Output of a DFT surrogate for known or invented materials.

Compound  Space group  System  Method  Remark  Result
film of Pm-3m TmTl(110) on Pm-3m BaSnO3(110)  -  -  ML-r2SCAN+rVV10  this method failed a lab check  work of separation 3.12 J/m²
Rb3LiBe2H8  P-3m1  -  ML-DFT-r2SCAN  -  hole mass 2.17 m_e
HfTiSn2O6(01-12) surface  No. 148  from the bulk band edges  ML-DFT-r2SCAN  -  ionization energy 5.11 eV
Cd2HgTe3  No. 9  -  ML-HSEsol  -  static permittivity 12.8